tetragonal AsNiPt [P4/nmm] | ML-r2SCAN | estimated band gap: 0.00 eV
monoclinic Cl₆Cs₂KNa₂Rb [C2/m] | ML-r2SCAN+rVV10 | formation energy: -2.20 eV/atom
Fm3̄m lithium oxide (111)/C2/c tantalum pentoxide (110), fit 3 | ML-r2SCAN+rVV10 (remark: this method failed a lab check) | work of separation: 1.42 J/m²
β-Ga₀.₇₅Al₁.₂₅O₃/β-Ga₀.₅Al₁.₅O₃ heterostructure, (001) orientation, at the in-plane lattice constant of β-AlIn₀.₅Ga₀.₅O₃ | an ML model of a dielectric-dependent hybrid with spin–orbit coupling (remark: this method failed a lab check) | hole barrier from the first layer into the second: 0.10 eV